ML-r2SCAN with HSE06 band edges gives the RhGe–Si(110) interface (remark: this method failed a lab check) a φ_Bn of 0.61 eV.

ML-r2SCAN+rVV10 with HSE06 band edges gives single-layer HfSe2 in contact with TiTe2 (remark: this method failed a lab check) a φ_Bn of 0.31 eV.